Values estimated by a neural network for possibly hypothetical materials (not calculations)

We ran ML-r²SCAN+U+rVV10 on H2MgO2 (P-3m1) and found that its ΔHf is -1.93 eV/atom.
When a neutral Hg monovacancy (VHg) in HgMg2S3 (Fdd2) (Hg-rich growth conditions) is calculated with ML-DFT-r2SCAN, the defect formation energy is 3.28 eV.
We ran ML-DD-RSH-CAM on substitutional F on the O site (FO) in InO3Si (P-31m) (remark: further charges may be stable) and found that its charge-state transition level (+1/0) referenced to the VBM is 4.64 eV.
When NiO6Sr4 (R-3c) is calculated with ML-DFT-HSE06, the high-frequency dielectric constant is 4.48.
When the Ba(110)/ZrC(001) interface is calculated with ML-r²SCAN+rVV10 (remark: this method failed a lab check), the interfacial cleavage energy is 1.16 J/m2.
When amorphous Te63Mg25S12 is calculated with ML-DFT-r2SCAN (remark: a learned potential made the glass), the total dielectric constant (electronic + ionic) is 22.9.
When the CN3Ti4(110) surface (Pm-3m) is calculated with ML-RPBE, the RPBE adsorption energy of O is -0.90 eV.
We ran ML-DFT-r2SCAN on ordered Mg3Sb0.5As0.5 (P4/mmm) and found that its ΔHf is -0.29 eV/atom.
When a neutral Mn monovacancy (VMn) in BGaMn (P2/c) (Mn-rich growth conditions) is calculated with ML-DFT-r2SCAN, the defect formation energy is 1.73 eV.
We ran ML-r²SCAN+rVV10 with HSE06 band edges on t-ZrO2(001) contacted by YIr2(100), lattice match 2 (remark: this method failed a lab check) and found that its electron barrier height is 1.40 eV.
When Br in Al at 800 K is calculated with ML-DFT-r2SCAN, the segregation free energy at grain boundaries (ΔF_seg) is -1.60 eV.
We ran ML-r²SCAN+rVV10 on the FeP2(010)/NiSi2(111) interface (remark: this method failed a lab check) and found that its work of separation (WoS) is 1.88 J/m2.
We ran ML-DFT-r2SCAN on H2Mo3O12Te (P63) and found that its valence-band hole effective mass is 4.4 m_0.
When Rb8Zr3Ti11GeTaAsO35 (P1) is calculated with ML-G0W0 with spin-orbit coupling, the predicted Eg is 3.75 eV.
We ran ML-RPBE on the (001) surface of YSrBi2 (P4/nmm) and found that its RPBE adsorption energy of S is -1.07 eV.
We ran ML-DFT-r2SCAN on the BaMg2Sn(112) surface (Cmcm) and found that its workfunction is 3.26 eV.
We ran ML-r²SCAN+rVV10 on 1L-α-In2Se3 (tetrahedral In down) in contact with VS2 and found that its unrelaxed separation energy per unit area is 0.25 J/m2.
When the crystalline ScZrN2/amorphous Al2O3 interface is calculated with ML-DFT-r2SCAN (remark: a learned potential made the glass; this method failed a lab check), the Φm,eff is 3.18 eV.
We ran ML-r²SCAN+rVV10 with HSE06 band edges on R-3 ZnTiO3(0001) on Pna21 MgGeN2(100), fit 3 and found that its VBO (ZnTiO3 − MgGeN2) is -1.60 eV.
We ran ML-r²SCAN+rVV10 on AlMg2N4Sb (Pmn21) and found that its bulk elastic modulus is 151 GPa.
We ran ML-r²SCAN+rVV10 on Cs2S8Sn3Sr (I212121) and found that its electron effective mass m* is 0.48 m_0.
We ran ML-DFT-r2SCAN on largely disordered ReZr on amorphous Al2O3 (remark: a learned potential made the glass) and found that its unrelaxed interfacial separation energy per unit area is 4.04 J/m2.
We ran ML-r²SCAN+rVV10 with HSE06 band edges on a cubic ZrO2(111)/monoclinic BiVO4(11-1) heterostructure and found that its VBO (ZrO2 − BiVO4) is -0.76 eV.
When the FeMgO4P(101) surface (Imma) (from the bulk band edges) is calculated with ML-r²SCAN+U, the VBM depth below vacuum is 3.89 eV.